Estimates from a network trained on simulations for real and hypothetical materials (not first-principles results)

With ML-r2SCAN, we obtain for triclinic CaCuO$_{8}$Se$_{2}$ in #2 an effective hole mass of 9.4 m_0.

Calculations on Sr3Ni2O5 in Immm with ML-r2SCAN+U yield an effective hole mass of 1.79 m_0.

With ML-r2SCAN, we obtain for orthorhombic In$_{2}$O$_{8}$PuS in #65 an effective hole mass of 3.9 m_0.

With ML-r2SCAN+U, we obtain for tetragonal AsCo$_{6}$In$_{6}$O$_{20}$W in #129 an effective hole mass of 7.9 m_0.

Calculations on monoclinic GdRb$_{3}$Rh$_{2}$S$_{6}$ in #12 with ML-r2SCAN+rVV10 yield an effective hole mass of 2.21 m_0.

Calculations on hexagonal CaIMnO$_{6}$Ru in #176 with ML-r2SCAN+U yield an effective hole mass of 5.0 m_0.

With ML-r2SCAN, we obtain for tetragonal K$_{3}$NaSe$_{8}$Sn$_{3}$ in #125 an effective hole mass of 1.77 m_0.

With ML-r2SCAN, we obtain for tetragonal B$_{2}$CaTe$_{4}$ in #87 an effective hole mass of 0.51 m_0.

Calculations on cubic Br$_{14}$Cs$_{2}$GeSb$_{2}$ in #216 with ML-r2SCAN+rVV10 yield an effective hole mass of 2.63 m_0.

With ML-r2SCAN+rVV10, we obtain for C10H10AgClN4O4S in P21212 an effective hole mass of 10.6 m_0.

Calculations on alpha-B$_{3}$GdO$_{6}$ with ML-r2SCAN yield an effective hole mass of 2.95 m_0.

Calculations on CaY2Te2Se2 in P2/m with ML-r2SCAN+rVV10 yield an effective hole mass of 0.55 m_0.

Calculations on triclinic C$_{22}$H$_{24}$N$_{2}$O$_{18}$ in #2 with ML-r2SCAN+rVV10 yield an effective hole mass of 11.1 m_0.

With ML-r2SCAN, we obtain for monoclinic Ba$_{2}$CrMgN$_{4}$ in #14 an effective hole mass of 2.50 m_0.

Calculations on Li3Ag3CdCl8 in R-3m with ML-r2SCAN yield an effective hole mass of 2.25 m_0.

Calculations on K3AsO3Se in P21/m with ML-r2SCAN yield an effective hole mass of 11.7 m_0.

Calculations on rhombohedral C$_{6}$H$_{12}$N$_{2}$S$_{4}$ in #146 with ML-r2SCAN+rVV10 yield an effective hole mass of 6.8 m_0.

Calculations on orthorhombic H$_{2}$INa$_{3}$ in #71 with ML-r2SCAN, without spin-orbit coupling, averaged at 300 K, over all directions yield an avg. m$_{h}$* of 1.74 m_0.

Calculations on SrTeO4 in Pbcn with ML-r2SCAN yield an effective hole mass of 4.5 m_0.

Calculations on monoclinic Au$_{2}$CsNbSe$_{4}$ in #14 with ML-r2SCAN+rVV10 yield an effective hole mass of 1.09 m_0.

Calculations on orthorhombic H$_{19}$C$_{27}$N$_{9}$Cl$_{4}$ in #63 with ML-r2SCAN+rVV10 yield an effective hole mass of 3.9 m_0.

With ML-r2SCAN+U, we obtain for Ni2FeF6 in Pmc21 an effective hole mass of 44 m_0.

With ML-r2SCAN, we obtain for tetragonal CeO$_{14}$P$_{2}$SrW$_{2}$ in #119 an effective hole mass of 4.4 m_0.

With ML-r2SCAN, we obtain for triclinic N$_{4}$Sr$_{4}$Ti in #2 an effective hole mass of 2.13 m_0.

Calculations on ErV₃O₉ in C2/c with ML-r2SCAN yield an effective hole mass of 9.4 m_0.

With ML-r2SCAN+rVV10, we obtain for orthorhombic Br$_{5}$K$_{2}$Rh in #63 an effective hole mass of 3.6 m_0.

Calculations on trigonal AlBe$_{3}$C$_{29}$N$_{7}$Si$_{32}$ in #157 with ML-r2SCAN yield an effective hole mass of 0.93 m_0.

With ML-r2SCAN+rVV10, we obtain for monoclinic AlGa$_{2}$LiTe$_{3}$ in #13 an effective hole mass of 0.35 m_0.

With ML-r2SCAN, we obtain for triclinic Ca$_{4}$HfO$_{11}$P$_{2}$ in #1 an effective hole mass of 8.6 m_0.

Calculations on orthorhombic O$_{5}$P$_{2}$ in #65 with ML-r2SCAN yield an effective hole mass of 2.28 m_0.

Calculations on Rb2HfAs2 in Ibam with ML-r2SCAN+rVV10 yield an effective hole mass of 0.52 m_0.

Calculations on orthorhombic As$_{4}$Na$_{9}$Nb$_{3}$Se$_{12}$Te$_{6}$ in #42 with ML-r2SCAN+rVV10 yield an effective hole mass of 1.36 m_0.